compound; space group; case; functional; remark; ε(1+/0) − E_v [eV]
Sc2Se3O10; P2_1/c, monoclinic; C_O; ML-r²SCAN with HSE06 band edges; further charges may be stable; 2.89